{"compound": "ZnAu2SiS4", "space_group": "P-42c", "method": "ML-r2SCAN", "estimated dE_g^dir/d ln V [eV]": 1.6}
{"compound": "Rb2GaCu18Ni6", "space_group": "C2/m", "method": "ML-r2SCAN", "unscreened Drude plasma energy [eV]": 4.0}